Crystal & Space group & Case & Method & Remark & Transition level above valence band (+1/0) [eV] \\
\hline
iridium(IV) oxide & P2$_1$/c, #14 & hydrogen at an interstitial site (H$_\text{i}$) & ML-DFT-HSE06 & further charges may be stable & 1.34 \\